Neural-network predictions for possibly hypothetical materials (not simulated directly):

Zr4NbC5 (I4mm, #107); ML-r²SCAN; shear modulus 182 GPa